These calculated values have been blurred a little, so none is exact

h-BN (P63/mmc), N on B's site next to interstitial H by approximate HSE06 (remark: the host may rearrange around N_B–H_i(-1)) -> trap level Et − Ev (0/-1) 3.68 eV